| Crystal | Symmetry | Theory | Cohesive energy per atom with spin-orbit coupling (SOC) [eV per atom] |
|---|---|---|---|
| Gd2Zn3Si6Ir2Pd21 | No. 160 | ML-r2SCAN | 4.73 |
| Sr2H3F | No. 164 | ML-r2SCAN | 3.45 |
| Sn5As2Te8 | C2/m | ML-r²SCAN+rVV10 | 2.84 |
| SrCaIn12Sn2 | No. 65 | ML-r2SCAN | 2.48 |
| Ge4MgO8 | P1 | ML-r2SCAN | 4.82 |
| Sc4Rh2Co | No. 166 | ML-r2SCAN | 5.10 |
| Ti3CdO7 | P21/m | ML-r2SCAN | 6.11 |
| Hf4Sc9Ga4Si3 | No. 194 | ML-r2SCAN | 4.88 |
| TiWMgFe | F-43m | ML-r2SCAN | 4.46 |
| Ca8Al14As3Au14 | No. 47 | ML-r2SCAN | 3.94 |
| Ag2BiGaSe4 | I-4m2 | ML-r2SCAN | 2.83 |
| Na2YTi3Sn4 | No. 115 | ML-r2SCAN | 3.57 |
| La8In2Bi | C2/m | ML-r2SCAN | 3.82 |
| Ba4ZnAsPbO8 | P212121 | ML-r2SCAN | 4.74 |
| Zn2Si2AsP3 | No. 5 | ML-r2SCAN | 3.57 |
| Rh3PdZn4 | No. 139 | ML-r2SCAN | 3.74 |
| C24H12F8Hg2N6O2 | No. 2 | ML-r²SCAN+rVV10 | 5.08 |
| Mn2RuTe6 | No. 25 | ML-r2SCAN | 3.07 |
| Ca2InBiSb | No. 11 | ML-r²SCAN+rVV10 | 3.14 |
| Au2Ge2Bi | No. 136 | ML-r2SCAN | 3.18 |
| HgPIO6 | No. 149 | ML-r2SCAN | 3.41 |
| ScPtCuIn | F-43m | ML-r2SCAN | 4.53 |
| Pd5Zn6Hf | No. 65 | ML-r2SCAN | 3.47 |
| La5In2As2 | Cmce | ML-r²SCAN+rVV10 | 4.61 |
| Ta4Ti5V2Zn3C6 | No. 156 | ML-r2SCAN | 6.31 |
| Ca2Ho2Al9Si4Pd7 | P2/m | ML-r2SCAN | 4.64 |
| Y4RhSn8 | Pmm2 | ML-r2SCAN | 4.18 |
| Ca3MgBi4Sb4 | No. 82 | ML-r2SCAN | 2.61 |
| LaCo2Sn2 | No. 190 | ML-r2SCAN | 4.11 |
| MoNi2Pd6 | No. 12 | ML-r2SCAN | 4.42 |
| KAcHgSe3 | No. 63 | ML-r²SCAN+rVV10 | 3.65 |
| Y2Ir7 | No. 194 | ML-r2SCAN | 6.47 |